Machine-learning estimates, not calculations

| Compound | Theory | Remark | Work of separation [J/m²] |
|---|---|---|---|
| FeNi(100) (P4/mmm)/SrHg(100) (Pm3̄m) interface | ML-estimated r²SCAN+rVV10 | - | 2.42 |
| Cu₃Au(111)/Nb-terminated NbB₂(0001) | ML-estimated r²SCAN+rVV10 | this method has passed no lab check, and failed one on pairs that react | 4.14 |
| Zr₅Al₃C(101̄0) (P6₃/mcm)/Th(110) (Fm3̄m) interface | ML-estimated r²SCAN+rVV10 | - | 2.4 |
| ScB₂(112̄0) (P6/mmm)/ZnAl₂Se₄(100) (I4̄) interface | ML-estimated r²SCAN+rVV10 | this method failed a lab check: work of separation | 1.41 |
| TbHg(111) (Pm3̄m)/ZnSiO₃(100) (C2/c) interface | ML-estimated r²SCAN+rVV10 | this method failed a lab check: work of separation | 2.78 |
| PdCoO₂(011̄2) (R3̄m)/TmAu(111) (Pm3̄m) interface | ML-estimated r²SCAN+rVV10 | - | 3.13 |
| I4/mmm VNi3(112) on Pnma ScAlO3(110) | ML-estimated r²SCAN+rVV10 | this method failed a lab check: work of separation | 1.99 |
| LuNbO₄(110) (C2/c)/RbTbSe₂(101̄4) (R3̄m) interface | ML-estimated r²SCAN+rVV10 | - | 0.76 |
| Cd(0001)/MoO₂(1̄01) | ML-estimated r²SCAN+rVV10 | this method has passed no lab check, and failed one on pairs that react | 0.63 |
| NdZn(110) (Pm3̄m)/YSi(001) (Cmcm) interface | ML-estimated r²SCAN+rVV10 | - | 1.93 |
| P42/mnm IrO2(101) on Im-3m Ta(111) | ML-estimated r²SCAN+rVV10 | - | 5.81 |
| F-43m InP(100) on Fm-3m LaN(100) | ML-estimated r²SCAN+rVV10 | - | 1.24 |
| SrSnO₃(001) (Pnma)/VFeSb(110) (F4̄3m) interface | ML-estimated r²SCAN+rVV10 | - | 2.62 |
| Cu(110) (Fm3̄m)/InOF(011) (Fddd) interface | ML-estimated r²SCAN+rVV10 | this method failed a lab check: work of separation | 1.24 |
| YSi₂(101) (I4₁/amd)/Bi(0001) (R3̄m) interface | ML-estimated r²SCAN+rVV10 | - | 0.75 |
| NbO(100) (Pm3̄m)/YPtSb(100) (F4̄3m) interface | ML-estimated r²SCAN+rVV10 | this method failed a lab check: work of separation | 2.24 |
| TaMoN(001) (P4/nmm)/Rh(100) (Fm3̄m) interface | ML-estimated r²SCAN+rVV10 | - | 3.1 |
| In(101)/graphite-type C(0001) | ML-estimated r²SCAN+rVV10 | this method failed its lab check | 0.25 |
| La₂O₂Te(101) (I4/mmm)/Ge(111) (Fd3̄m) interface | ML-estimated r²SCAN+rVV10 | - | 0.68 |
| Co(0001) (P6₃/mmc)/DyH₂(111) (Fm3̄m) interface | ML-estimated r²SCAN+rVV10 | - | 2.4 |
| Fm-3m ScSe(100) on P-6m2 MoC(10-11) | ML-estimated r²SCAN+rVV10 | - | 2.7 |
| Cu(110) (Fm3̄m)/SnO₂(110) (P4₂/mnm) interface | ML-estimated r²SCAN+rVV10 | this method failed a lab check: work of separation | 1.67 |
| TaB(001) (Cmcm)/TaC(100) (Fm3̄m) interface | ML-estimated r²SCAN+rVV10 | - | 3.67 |
| Mg₃NF₃(100) (Pm3̄m)/ZrO₂(001) (P4₂/nmc) interface | ML-estimated r²SCAN+rVV10 | - | 1.11 |
| C2/m Ni3Sn4(100) on R-3m NaTmS2(10-14) | ML-estimated r²SCAN+rVV10 | this method failed a lab check: work of separation | 1.36 |
| Pnma Cr3C2(001) on R-3c Ni3C(11-23) | ML-estimated r²SCAN+rVV10 | - | 4.91 |
| ScSi(010) (Cmcm)/TaGe₂(101̄1) (P6₂22) interface | ML-estimated r²SCAN+rVV10 | - | 2.26 |
| Ti₃O(0001) (P3̄1c)/TiRe(110) (Pm3̄m) interface | ML-estimated r²SCAN+rVV10 | - | 5.1 |
| In(101) on Ga2O3(11−20) (corundum structure) | ML-estimated r²SCAN+rVV10 | this method failed a lab check: a work of adhesion's change between two substrates | 0.79 |
| Na(110) on TaSi2(10−11) (C40 structure) | ML-estimated r²SCAN+rVV10 | this method has passed no lab check, and failed one on pairs that react | 1.27 |
| Pnma Cr3C2(001) on C2/c Ta2O5(110) | ML-estimated r²SCAN+rVV10 | this method failed a lab check: work of separation | 2.27 |
| Pb(111)/CaCO₃(101̄4) | ML-estimated r²SCAN+rVV10 | this method failed a lab check: a work of adhesion's change between two substrates | 0.35 |